These calculated values have been blurred a little, so none is exact

| Crystal | Symmetry | Case | Functional | Result |
|---|---|---|---|---|
| hafnia | Pca2_1 | Y–C complex (YHf–CO) | approximate HSE06 | E_bind (positive means attraction) for C_O⁻¹ + Y_Hf⁻¹ -> (C_O-Y_Hf)⁻² -0.22 eV |
| monoclinic gallium(III) oxide | - | O–Ge complex (O_i–Ge_Ga) | approximate HSE06 | E_bind (positive means attraction) for Ge_Ga⁺¹ + O_i⁺¹ -> (Ge_Ga-O_i)⁺² -0.57 eV |